## Ga (010)/Al-terminated Nb2AlC (0001) (211 MAX type) interface
ML-r2SCAN+rVV10 results
remark: this method failed a lab check
work of adhesion (capped at twice the metal surface energy): 2.3 J m-2

## Au (111)/N-terminated Ti3AlN (001) (antiperovskite type) interface
ML-r2SCAN+rVV10 results
remark: this method failed a lab check
work of adhesion (capped at twice the metal surface energy): 2.4 J m-2

## Ir (111)/S-terminated Ti2SC (0001) (211 MAX type) interface
ML-r2SCAN+rVV10 results
remark: this method failed a lab check
work of adhesion (capped at twice the metal surface energy): 2.0 J m-2

## Bi(0001) on B-ended MoB2(0001) (rhombohedral MoB2 structure)
ML-r2SCAN+rVV10 results
remark: this method failed a lab check
work of adhesion (capped at twice the metal surface energy): 0.6 J m-2

## CuPd (110)/ReB2 (11−20) (rhenium diboride type) interface
ML-r2SCAN+rVV10 results
remark: this method failed a lab check
work of adhesion (capped at twice the metal surface energy): 4.0 J m-2

## Pb(111) on LaAlO3(11−20) (rhombohedral perovskite structure)
ML-r2SCAN+rVV10 results
remark: this method failed a lab check
work of adhesion (capped at twice the metal surface energy): 0.5 J m-2

## Bi (0001)/BaSO4 (001) (baryte type) interface
ML-r2SCAN+rVV10 results
remark: this method failed a lab check
work of adhesion (capped at twice the metal surface energy): 0.24 J m-2

## Ga(010) on ZnTiO3(0001) (ilmenite structure)
ML-r2SCAN+rVV10 results
remark: this method failed a lab check
work of adhesion (capped at twice the metal surface energy): 0.9 J m-2

## Cu (111)/YF3 (001) (β-YF3 type) interface
ML-r2SCAN+rVV10 results
remark: this method failed a lab check
work of adhesion (capped at twice the metal surface energy): 0.6 J m-2

## Nb(110) on Al-ended Ti2AlC(0001) (211 MAX structure)
ML-r2SCAN+rVV10 results
remark: this method failed a lab check
work of adhesion (capped at twice the metal surface energy): 3.9 J m-2

## Sn (100)/GeO2 (110) (rutile structure) interface
ML-r2SCAN+rVV10 results
remark: this method failed a lab check
work of adhesion (capped at twice the metal surface energy): 0.9 J m-2

## Cu (111)/In2O3 (0001) (corundum structure) interface
ML-r2SCAN+rVV10 results
remark: this method failed a lab check
work of adhesion (capped at twice the metal surface energy): 1.3 J m-2